Surrogate-model predictions

When the germanium–lithium complex (Ge_Si–Liᵢ) in 4H-carborundum (P6₃mc) is calculated with ML-predicted HSE06 hybrid DFT, the association energy (> 0 is attractive) for neutral defects is 0.12 eV.
When Fe on Al's site next to Si on Al's site in α-Al2O3 (R-3c) is calculated with ML-estimated HSE06 hybrid DFT, the association energy (> 0 is attractive) for E_F at the CBM is -0.23 eV.